Machine-learning estimates, not calculations

I4/mcm CoSn2(101) on P-3m1 AgScSe2(10-10) | ML-predicted r2SCAN+rVV10 (remark: this method failed a lab check: work of separation) | work of separation: 0.78 J/m2
F-43m SiC(110) on F-43m HfPdSn(100) | ML-predicted r2SCAN+rVV10 | work of separation: 2.4 J/m2
P63/mmc PtSn(10-11) on P-62m Pd2Si(10-10) | ML-predicted r2SCAN+rVV10 | work of separation: 3.05 J/m2
I4/mmm TiAl3(001) on Pm-3m YbHg(110) | ML-predicted r2SCAN+rVV10 | work of separation: 2.32 J/m2
Fd-3m ZrW2(100) on I4/mcm Ta2B(001) | ML-predicted r2SCAN+rVV10 | work of separation: 5.11 J/m2
P-3m1 Li2CeP2(10-11) on P6_3/mmc SrCuAs(11-20) | ML-predicted r2SCAN+rVV10 | work of separation: 1.3 J/m2
P6_3mc InN(0001)B on R-3m KSmS2(0001) | ML-predicted r2SCAN+rVV10 | work of separation: 0.78 J/m2
I-42d CuGaTe2(110) on I4_1/a CaZnF4(101) | ML-predicted r2SCAN+rVV10 | work of separation: 0.5 J/m2
Fm-3m NiSi2(111) on Pm-3m Pd3Sn(111) | ML-predicted r2SCAN+rVV10 | work of separation: 2.68 J/m2
Cmcm ZrSi(010) on Fm-3m Ni(100) | ML-predicted r2SCAN+rVV10 | work of separation: 4.07 J/m2
Pnma PbBr2(101) on P42/mnm NiF2(100) | ML-predicted r2SCAN+rVV10 | work of separation: 0.42 J/m2
R-3m Bi3Se4(0001) on P2_1/c Ag2SiS3(10-1) | ML-predicted r2SCAN+rVV10 (remark: this method failed a lab check: work of separation) | work of separation: 0.24 J/m2